# Neural-network predictions

monoclinic IrCuSe3S (C2/c, No. 15) by ML-DFT-r2SCAN => Young's modulus 106 GPa